Compound; Space group; Theory; Predicted energy band gap [eV]
Ni3Rb2Se4; Fddd; ML-HSE06 with spin-orbit coupling; 1.85
NiSc2Se4; I4/m; ML-HSE06+D3; 1.33
As3Br3F2MnN9Na3; P-1; ML-DFT-HSE06; 3.64
GeO5SnTi; P2/c; ML-DFT-HSE06; 2.92